Compound; Space group; Case; Theory; Remark; Result
non-crystalline Ga₅₁As₃₁Sb₁₂Te₆ (at.%); -; -; ML-r²SCAN with HSE06's shift; "a learned potential made the glass; this method failed a lab check"; predicted Eg (Tauc) 0.68 eV
Ba₀.₅Pb₀.₅Hf₀.₂₅Ti₀.₇₅O₃/K₀.₅Na₀.₅Ta₀.₂₅Nb₀.₇₅O₃ heterojunction, strained to PbSn₀.₅Ti₀.₅O₃ (001); -; -; an ML model of a dielectric-dependent hybrid with spin–orbit coupling; this method failed a lab check; CBO (second layer − the first layer) -0.25 eV
Be₇HgTe₈; R3m; vacancy on the Te sublattice; ML-HSE06 hybrid DFT; further charges may be stable; acceptor level (-1/0) above Ev 1.39 eV
CsRuInH6; P312; (2-1-12) surface, from the bulk band edges; ML-HSE06 hybrid DFT; -; E_vac − E_VBM 5.11 eV
C₁₃H₁₁NO₅; P1̄; -; ML-r²SCAN+rVV10; -; modulus of elasticity in shear 6.4 GPa
Li₂N₂H₆Te; P3̄m1; native N interstitial; ML-HSE06 hybrid DFT; further charges may be stable; acceptor level (-1/0) above Ev 1.16 eV
a-W₅₇Ir₂₃C₂₀ (at.%); -; -; ML-r2SCAN meta-GGA; a learned potential made the glass; formation energy 0.18 eV atom⁻¹
GaInTe₃ (102) surface; Cc; -; ML-r2SCAN meta-GGA; -; E_vac − E_VBM 5.32 eV
In₃Nb₂Sc₄C₃; C2/c; -; ML-r2SCAN meta-GGA; -; direction-averaged coefficient of linear thermal expansion (CLTE) at 300 K 8.4 10⁻⁶/K
Al₂ZnAu₇; I4/mmm; -; ML-r²SCAN, quasi-harmonic to first order; -; average linear CTE at 300 K (r2SCAN) 17.0 10⁻⁶/K
Cu₂SiSeS₂; Imm2; Mg on the Cu site, under the most favorable growth conditions for the defect; ML-r²SCAN with HSE06 band edges; further charges may be stable; defect formation enthalpy with the Fermi energy at midgap 0.89 eV
GaInCdGeN₄; Pc; -; ML-r2SCAN meta-GGA; -; modulus of elasticity in shear 78 GPa
LaMnSi3; Pc; -; ML-r2SCAN meta-GGA; -; ħω_p 1.77 eV
Rb₂GeCl₆; Fm3̄m; neutral vacancy on the Cl sublattice, Cl-rich limit; ML-r²SCAN+rVV10; -; E_form 2.37 eV
Fe(110)–single-layer PdSe₂ interface; -; -; ML-r²SCAN+rVV10; -; work of adhesion W_adh for rigid separation 3.82 J/m2
non-crystalline (ZrO₂)₀.₆₃₄(Al₂O₃)₀.₂₄₂(GeO₂)₀.₁₂₄; -; -; ML-r²SCAN with HSE06's shift; "a learned potential made the glass; this method failed a lab check"; predicted Eg (Tauc) 5.32 eV
Ti3NiGe; P3121; (10-10) surface; ML-r2SCAN meta-GGA; -; work function 4.03 eV
Ag₃Ni; Pm3̄m; diffusion of interstitial Ag, path: the easiest; ML-r²SCAN on a learned potential's paths; -; migration energy 0.10 eV
PdLiSbO₄; P4₃22; neutral vacancy on the O sublattice, O-rich limit; ML-r²SCAN+U; -; E_form 3.16 eV
In₀.₅₆₂₅Ga₀.₄₃₇₅As₀.₀₆₂₅Sb₀.₉₃₇₅/InP heterojunction, strained to InP (110); -; -; ML-HSE06 with spin–orbit coupling; this method failed a lab check; VBO (first layer − the second layer) 1.49 eV
bilayer V2LiS4; -; -; ML-r²SCAN+rVV10; this method failed a lab check; work of adhesion 0.379 J/m2
V₆LuBO₁₇ (101̄) surface; Cm; -; ML-r2SCAN meta-GGA; -; surface energy γ 0.56 J/m2
non-crystalline Si₀.₆Y₀.₂₁Al₀.₁₉O₁.₀₃₅N₀.₅₁; -; -; ML-r2SCAN meta-GGA; a learned potential made the glass; formation energy -2.47 eV atom⁻¹
non-crystalline Si₀.₈₃Zn₀.₁₇O₀.₇₈₅N₀.₆₉₆; -; -; ML-r²SCAN+rVV10; a learned potential made the glass; Young's modulus 141 GPa
non-crystalline In₂₁Si₃₉As₄₀ (at.%); -; -; ML-r²SCAN+rVV10; a learned potential made the glass; mass density ρm 4.78 g/cm³
P4/nmm ThOS(001) on Fddd Sc2Se3(001), fit 2; -; -; ML-r²SCAN+rVV10 with HSE06 band edges; -; VBO (film − the substrate) -1.21 eV
non-crystalline (ZrO₂)₀.₉₆(CaO)₀.₀₄; -; -; ML-r²SCAN+rVV10; a learned potential made the glass; formation energy -3.66 eV atom⁻¹
MoSe₂(0001)/6H SiC(0001)A interface, coincidence cell 2; -; -; ML-r²SCAN+rVV10 with HSE06 band edges; -; VBO (film − the substrate) 0.37 eV
NaRbSeO₃; P3̄m1; O vacancy migration, ion charge: -2, path: the easiest; ML-HSE06 on a learned potential's paths; -; migration energy 0.50 eV
crystalline CdTl gate electrode on HfO₂; -; -; ML-r2SCAN meta-GGA; "a learned potential made the glass; this method failed a lab check"; EWF 3.95 eV
CaCs₃Sb₂; Immm; temperature: 300; ML-r²SCAN+rVV10; -; r2SCAN-BTE orientationally averaged lattice thermal conductivity at 300 K in the isotopically pure limit 0.48 W m-1 K-1
VB4; P4/mbm; (111) surface; ML-r²SCAN+rVV10; -; work function 4.82 eV